These calculated values have been blurred a little, so none is exact

crystal & case & functional & binding energy (positive if they attract) (Ca_Zr(-2) + N_O(-1) → Ca_Zr–N_O(-3)) [eV] \\
\hline
monoclinic zirconia & complex of N replacing O and Ca replacing Zr & approximate HSE06 & -0.86 \\